At the ML-r²SCAN shifted to the HSE06 gap level, Ag1 Be1 F3 [C2/c] shows a real refractive index (589 nm) of 1.54.

According to ML-r²SCAN+U, In3CoO6 [Pbcn] has a minimum lattice thermal conductivity κ$_{min}$ of 1.43 W/m-K.

According to ML-r²SCAN+rVV10 shifted to the HSE06 gap, In1 S3 Y1 [C2/m] has a long-wavelength Δn of 0.092.

According to ML-r²SCAN+rVV10 and r²SCAN, Ag5 In3 Se12 Sn3 Te4 Y2 [P$\bar{1}$] has a combined IR intensity of all vibrational modes of 3691 km/mol.

According to ML-r2SCAN meta-GGA, Sr2Fe4Zn3Ga [P3m1] has a volumetric mass density of 5.76 g/cc.

At the ML-r2SCAN meta-GGA level, Sr2Cu3Ga4Al [P-4m2] shows a L* value of 81.1.

At the ML-r2SCAN meta-GGA level, Ag1 Ba2 Ni3 Sn4 [P$\bar{4}$m2] shows a L* value of 74.6.

At the ML-r2SCAN meta-GGA level, Au1 Pt3 Si4 Sr2 [P$\bar{4}$m2] shows a L* value of 81.2.

According to ML-r2SCAN meta-GGA, La6 Mg23 Pt2 Ti23 Y6 [Cmmm] has a smallest principal plasma frequency of 1.11 eV.

According to ML-r²SCAN+rVV10, a film of orthorhombic perovskite BaTiO$_{3}$(010) on GaSb(110) has a closest atomic contact across the interface of 1.93 Å.

At the ML-r²SCAN+U level, B8 Ba1 Cu8 Mg3 O24 [P222] shows a volumetric mass density of 4.37 g/cc.

According to ML-r²SCAN+rVV10, LiC$_{3}$O$_{3}$N$_{3}$H$_{3}$Br [R3m] has a valence-band hole effective mass within the ab plane of 4.8 m_0.